{"compound": "Si27.6Lu6.9O65.5 glass", "method": "ML-r2SCAN with HSE06's shift", "remark": "a learned potential made the glass; this method failed a lab check", "predicted Tauc optical gap [eV]": 6.6}
{"compound": "Hf19.6Si8.4Zr3.4Al2.4O66.3 glass", "method": "ML-r2SCAN with HSE06's shift", "remark": "a learned potential made the glass; this method failed a lab check", "predicted Tauc optical gap [eV]": 5.6}